{"compound": "rhombohedral Ge2MgO6Ra", "space_group": "R-3c, rhombohedral", "system": "antisite Mg on the Ra sublattice, in the growth that favours it most", "method": "ML-r²SCAN with HSE06 band edges", "remark": "further charges may be stable", "formation energy ΔEf with the Fermi level at the center of the bandgap [eV]": 1.89}
{"compound": "glassy (Al2O3)0.78(Sc2O3)0.22", "method": "ML-r²SCAN+rVV10", "remark": "a learned potential made the glass", "formation energy [eV/atom]": -3.36}
{"compound": "C2H3RbS3", "space_group": "P21/c", "system": "(001) surface, from the bulk band edges", "method": "ML-HSE06 hybrid DFT", "ionization potential [eV]": 5.66}
{"compound": "La2CuGa3", "space_group": "Pmm2", "method": "ML-r2SCAN meta-GGA", "plasma frequency ωp [eV]": 3.09}
{"compound": "film of AgMg(110) on Li3PO4(010)", "method": "ML-r²SCAN+rVV10", "remark": "this method failed a lab check", "interfacial work of separation [J/m²]": 0.49}
{"compound": "monoclinic AlGeLa2", "space_group": "P2_1/m, monoclinic", "method": "ML-r2SCAN meta-GGA", "plasma frequency ωp [eV]": 2.22}
{"compound": "RbLiTeO4", "space_group": "I-4", "system": "(101) surface, from the bulk band edges", "method": "ML-HSE06 hybrid DFT", "ionization potential [eV]": 7.29}
{"compound": "glassy Y0.67Mg0.29Al0.04O0.871N0.322", "method": "ML-r²SCAN+rVV10", "remark": "a learned potential made the glass", "elastic modulus [GPa]": 110}